Surrogate-model predictions

{"compound": "P-6m2 WN (0001) with a Fm-3m ScB12 (111) overlayer", "method": "surrogate r²SCAN+rVV10", "work of separation (WoS) [J/m^2]": 7.06}
{"compound": "Fm-3m Rh(100) on R-3m KTbS2(0001)", "method": "surrogate r²SCAN+rVV10", "remark": "this method failed a lab check: work of separation", "work of separation (WoS) [J/m^2]": 0.52}
{"compound": "P63/mcm Ta5N6 (0001) with a P63/mmc Ti2AlC (0001) overlayer", "method": "surrogate r²SCAN+rVV10", "work of separation (WoS) [J/m^2]": 2.69}
{"compound": "Im-3m W (110) with an I4/mcm Cr5B3 (101) overlayer", "method": "surrogate r²SCAN+rVV10", "work of separation (WoS) [J/m^2]": 5.82}
{"compound": "P6/mmm ScB2 (11-20) with a Pm-3n Nb3Te (110) overlayer", "method": "surrogate r²SCAN+rVV10", "work of separation (WoS) [J/m^2]": 4.44}
{"compound": "P3121 BaZnO2 (0001) with a Pbcn MgNb2O6 (100) overlayer", "method": "surrogate r²SCAN+rVV10", "work of separation (WoS) [J/m^2]": 1.72}
{"compound": "C2221 BaNb2O6 (001) with an I-42m Ag2ZnSnS4 (110) overlayer", "method": "surrogate r²SCAN+rVV10", "work of separation (WoS) [J/m^2]": 0.8}
{"compound": "I-42m V3S(110) on Pmmn Cu3Ge(100)", "method": "surrogate r²SCAN+rVV10", "work of separation (WoS) [J/m^2]": 2.78}
{"compound": "F-43m CdSe(110) on R-3m RbTmO2(10-14)", "method": "surrogate r²SCAN+rVV10", "work of separation (WoS) [J/m^2]": 0.52}
{"compound": "Fm-3m Na2Te (111) with a Cmce Ga (001) overlayer", "method": "surrogate r²SCAN+rVV10", "remark": "this method failed a lab check: work of separation", "work of separation (WoS) [J/m^2]": 0.45}
{"compound": "I-42m Ag2BaGeS4 (110) with a P6222 NbSi2 (0001) overlayer", "method": "surrogate r²SCAN+rVV10", "remark": "this method failed a lab check: work of separation", "work of separation (WoS) [J/m^2]": 1.35}
{"compound": "I4/mmm WSi2 (001) with a C2/m Ni3Sn4 (001) overlayer", "method": "surrogate r²SCAN+rVV10", "work of separation (WoS) [J/m^2]": 2.42}
{"compound": "Fm-3m Ca(111) on P6/mmm HfB2(10-11)", "method": "surrogate r²SCAN+rVV10", "work of separation (WoS) [J/m^2]": 2.02}
{"compound": "F-43m ZnS (110) with a Pm-3m PaIr3 (100) overlayer", "method": "surrogate r²SCAN+rVV10", "remark": "this method failed a lab check: work of separation", "work of separation (WoS) [J/m^2]": 2.06}
{"compound": "P42/nmc ZrO2 (101) with a P6/mmm MgB2 (10-10) overlayer", "method": "surrogate r²SCAN+rVV10", "remark": "this method failed a lab check: work of separation", "work of separation (WoS) [J/m^2]": 2.52}
{"compound": "Mo (110) on CrB-type TaB (101)", "method": "surrogate r²SCAN+rVV10", "remark": "this method has passed no lab check, and failed one on pairs that react", "interfacial cleavage energy [J/m^2]": 4.64}